These calculated values have been blurred a little, so none is exact.

Question: For C in place of N at the interface of Al0.25Ga0.75N on GaN(0001) (2.85×10¹⁴ per cm²), what is the segregation energy (from the interior of Al0.25Ga0.75N) in approximate HSE06? Answer: -0.28 eV.
The approximate r2SCAN prediction for the segregation energy (from the interior of AlAs) of In_Al or In_Ga at the AlAs/GaAs(001) interface (incorporated dose: 0.78x10^14 at/cm2) is about -0.01 eV.
The short answer is that the approximate r2SCAN segregation energy (from the interior of Si0.75Ge0.25) for the Si-on-Si0.75Ge0.25(001) heterojunction with Te incorporated on an interfacial Ge or Si lattice site (incorporated dose: 1.66x10^14 at/cm2) (remark: the alloy is an ordered stand-in) is about 0.0 eV.
Question: For Zn substituting for Ge or Si at the Si0.75Ge0.25/Si(001) heterointerface (incorporated dose: 1.69x10^14 at/cm2) (remark: the alloy is an ordered stand-in), what is the segregation energy (from the interior of Si) in approximate HSE06? Answer: about -0.30 eV.
The segregation energy (from the interior of Al0.5Ga0.5As) obtained with approximate r2SCAN for Bi in place of As at the interface of Al0.5Ga0.5As on GaAs(001) (1.56×10¹⁴ per cm²) is about -0.14 eV.
As for substitutional Si on the Al, Ga or In site at the In0.5Al0.5As/In0.5Ga0.5As(001) heterointerface (incorporated dose: 1.44x10^14 at/cm2), the segregation energy (from the interior of In0.5Al0.5As) with approximate r2SCAN comes out at about -0.3 eV.
